Read every value below as a machine-learned estimate of what the stated method would give, not as a calculation or measurement. Some random noise has been added.

Next is the B_Si substitutional defect at the interface between a-CaO and silicon (001) (remark: an idealized interface; a learned potential made the glass), where ML-predicted r2SCAN puts the minimum segregation energy (interface minus semiconductor interior, at the most favourable site) at about -0.8 eV.
If ML-predicted HSE06 is used for the Ti–Au complex (Ti<sub>i</sub>–Au<sub>Si</sub>) in elemental silicon-I, the resulting binding energy of the complex (energy cost of separating the pair) for neutral pair from neutral constituents is 2.0 eV.
Question: For Ag on Ge's site next to interstitial Mn in zinc-blende SiGe (F-43m, an ordered alloy), what is the Eb (isolated defects minus complex) for neutral defects in ML-predicted HSE06? Answer: 1.9 eV.
The entry for a Zr_{i}-Sc_{Si} pair in Si (silicon) records the ML-predicted HSE06 binding energy (positive if they attract) (between neutral defects) as 2.20 eV.
If you need the interface segregation energy (referenced to the dopant inside the semiconductor, negative if the best interface site attracts it) for Au₂Ga (relaxed from COD 1510410) on germanium (001) with a substitutional magnesium atom at the interface (remark: an idealized interface), ML-predicted r2SCAN gives -1.80 eV.
Checked the ML-predicted HSE06 complex binding energy (positive means attraction) for neutral pair from neutral constituents for a substitutional vanadium dopant adjacent to a substitutional Au dopant in germanium (Ge) and got 1.21 eV.
In this work, the E_bind (energy cost of separating the pair) for neutral pair from neutral constituents for the complex formed by Fe replacing B and interstitial F (Fe_{B}–F_{i}) in cubic boron arsenide (#216) at the ML-predicted HSE06 level is about 1.40 eV.
ML-predicted HSE06 predicts the binding energy (positive if they attract) (between neutral defects) for a Ca_Al-Sb_Al pair in AlAs (aluminum arsenide) to be 1.96 eV.
In this work, the relaxed work of separation (impurity left on the energetically preferred surface) for the Al₃Sc (111)/magnesium fluoride (110) interface after the addition of 11.8 atoms/nm² of oxygen (remark: not checked against measurements) at the ML-predicted r2SCAN level is about 0.38 J m⁻².
For the pair binding energy for neutral defects (isolated defects minus complex) of a substitutional Zr impurity at the Ge site neighboring a substitutional Mg impurity at the Si site (ZrGe–MgSi) in zincblende Si0.5Ge0.5 (F-43m, chemically ordered alloy), ML-predicted HSE06 yields 1.44 eV.
If you need the segregation energy (energy change on moving the dopant from inside the semiconductor to its most stable interface site) for one selenium atom in place of a host Ge atom at the junction of titanium and germanium (001) (remark: an idealized interface), ML-predicted r2SCAN gives -3.1 eV.
Note on a film of rhodium (111) on baddeleyite-structured zirconia (1̄11) with an amount of titanium equivalent to 0.95 ML at the interface (remark: not checked against measurements): relaxed work of separation with ML-predicted r2SCAN is about 2.2 J m⁻².
The ML-predicted r2SCAN segregation energy (final minus initial energy as the dopant leaves the semiconductor interior for the best interface site) for the palladium (fcc)/silicon (001) heterointerface hosting substitutional sulfur (remark: an idealized interface) is -2.3 eV.
Modelling a pair made of Pd in an interstitial position and Ta in an interstitial position in α-Ge with ML-predicted HSE06, one finds that the binding energy (positive if they attract) (between neutral defects) is 1.03 eV.
We report the ML-predicted r2SCAN+rVV10 work of separation for the indium (101)/zirconium disilicide (001) interface after the addition of nitrogen at 13.7 atoms per nm² (remark: this method has passed no lab check, and failed one on pairs that react) as 0.8 J m⁻².
Modelling molybdenum (110) deposited over 0.55 ML of hydrogen on polar orthorhombic hafnia-structured hafnium oxide (100) (remark: not checked against measurements) with ML-predicted r2SCAN, one finds that the relaxed work of separation is 1.0 J m⁻².
Result for a B interstitial complexed with a Ta dopant on a Ga site in gallium(III) antimonide-I, ML-predicted HSE06 level, pairing energy for neutral defects (positive if bound): 2.5 eV.
